SmScS3 in Pna21 | ML-r2SCAN meta-GGA (remark: without LO-TO splitting) | top optical phonon: 369 cm⁻¹
EuRb4P2S8 in Ibam, no. 72 | ML-r2SCAN+rVV10 (remark: without LO-TO splitting) | top optical phonon: 581 cm⁻¹
PtFe2Ba4O10 in Cmce, no. 64 | ML-r2SCAN+U+rVV10 (remark: without LO-TO splitting) | top optical phonon: 725 cm⁻¹
FePdGaF6 in C2/c | ML-r2SCAN+U (remark: without LO-TO splitting) | top optical phonon: 541 cm⁻¹
MgSrBaTeO6 in F-43m, no. 216 | ML-r2SCANh (remark: without LO-TO splitting) | top optical phonon: 773 cm⁻¹
FeNi31O32 in C2/m, no. 12 | ML-r2SCAN+U (remark: without LO-TO splitting) | top optical phonon: 565 cm⁻¹
Fe8NiTe8 in Cmm2, no. 35 | ML-r2SCAN meta-GGA (remark: without LO-TO splitting) | top optical phonon: 255 cm⁻¹
Na2CuTaSe4 in P-4 | ML-r2SCAN meta-GGA (remark: without LO-TO splitting) | top optical phonon: 286 cm⁻¹
Na2ThMoO6 in Cmc21 | ML-r2SCAN0 (remark: without LO-TO splitting) | top optical phonon: 958 cm⁻¹
MnBaF5 in Immm, no. 71 | ML-r2SCAN meta-GGA (remark: without LO-TO splitting) | top optical phonon: 605 cm⁻¹
ordered Ge0.125Si0.875O2 in P3_121, no. 152 | ML-r2SCAN meta-GGA (remark: without LO-TO splitting) | top optical phonon: 1196 cm⁻¹
Ca4N2Se in Cmcm, no. 63 | ML-r2SCAN meta-GGA (remark: without LO-TO splitting) | top optical phonon: 499 cm⁻¹
KMgGe3As9O21 in Cm | ML-r2SCAN meta-GGA (remark: without LO-TO splitting) | top optical phonon: 900 cm⁻¹
ordered PbZr0.75Ti0.25O3 in Cm, no. 8 | ML-r2SCAN meta-GGA (remark: without LO-TO splitting) | top optical phonon: 771 cm⁻¹
HgCuPO4 in C2/m, no. 12 | ML-r2SCAN+U (remark: without LO-TO splitting) | top optical phonon: 1104 cm⁻¹
TiCdNa2O4 in Pbcm, no. 57 | ML-r2SCAN+U (remark: without LO-TO splitting) | top optical phonon: 784 cm⁻¹